These notes report only estimates from a machine-learned model of what the named methods would give, not calculations or measurements. Some random noise has been added.

In the case of a vacancy decorated with one Si and one Sb on adjacent substitutional sites in Ge, the total neutral-cluster binding energy from ML-predicted HSE06 is 1.6 eV.
The ML-predicted HSE06 number for the defect-pair binding energy (all species neutral, positive for attraction) of Co on the Si sublattice adjacent to a single H atom replacing Si in silicon is 1.7 eV.
With the ML-predicted HSE06 functional, the attachment energy (one extra neutral interstitial joining a neutral cluster, positive if bound) for interstitial Al trapped by a vacancy whose nearest neighbours include three Si in germanium works out to about 5.8 eV.
ML-predicted HSE06 incremental interstitial binding energy for interstitial Co added to a complex of one vacancy and two Sb on adjoining lattice sites in germanium (remark: all defects neutral): about 3.10 eV.
What does ML-predicted HSE06 give for the interstitial trapping energy (energy before capture minus energy after, neutral charge states throughout) of the O interstitial bound to a dopant-vacancy complex of composition PV in Ge (Fd-3m)? 1.4 eV.
